Estimated by a model fitted to DFT

At the ML-estimated r2SCAN+rVV10 level, R-3m RbPrSe2(0001) on R-3m Bi2Te2Se(0001) shows an ideal work of separation (W_sep) of 0.3 J/m².

At the ML-estimated r2SCAN+rVV10 level, a CoGa3(111) [P42/mnm]/Cr2O3(0001) [R-3c] stack (remark: this method failed a lab check: work of separation) shows an ideal work of separation (W_sep) of 1.8 J/m².

According to ML-estimated r2SCAN+rVV10, the CaMoO4(112) (scheelite type)–CuPd(110) interface (remark: this method failed a lab check: a work of adhesion's change between two substrates) has a separation work of 0.8 J/m².

According to ML-estimated r2SCAN+rVV10, an YSe(100) [Fm-3m]/Cu3Al(021) [Pmmn] stack has an ideal work of separation (W_sep) of 1.9 J/m².

According to ML-estimated r2SCAN+rVV10, I4/mcm CoSn2(110) on Pm-3m ScPt(110) has an ideal work of separation (W_sep) of 2.3 J/m².

At the ML-estimated r2SCAN+rVV10 level, an YB2(10-10) [P6/mmm]/Cu2GeTe3(121) [Imm2] stack shows an ideal work of separation (W_sep) of 2.5 J/m².

According to ML-estimated r2SCAN+rVV10, a Pd7Se2(001) [P21/c]/CuGaS2(110) [I-42d] stack (remark: this method failed a lab check: work of separation) has an ideal work of separation (W_sep) of 1.3 J/m².

At the ML-estimated r2SCAN+rVV10 level, the SiO2(101) (α-cristobalite structure)–Nb(110) interface (remark: this method failed a lab check: a work of adhesion's change between two substrates) shows a separation work of 0.7 J/m².

According to ML-estimated r2SCAN+rVV10, P4/mmm PdHg(110) on Pmmn Cu3Sn(001) has an ideal work of separation (W_sep) of 1.9 J/m².

According to ML-estimated r2SCAN+rVV10, P63/mcm Mn5Ge3(10-10) on Pm-3m Sr3SnO(100) has an ideal work of separation (W_sep) of 1.5 J/m².

At the ML-estimated r2SCAN+rVV10 level, a Si(111) [Fd-3m]/KBr(100) [Fm-3m] stack shows an ideal work of separation (W_sep) of 0.4 J/m².

According to ML-estimated r2SCAN+rVV10, Pm-3m TmAu(100) on P42/mnm TiO2(100) (remark: this method failed a lab check: work of separation) has an ideal work of separation (W_sep) of 2.4 J/m².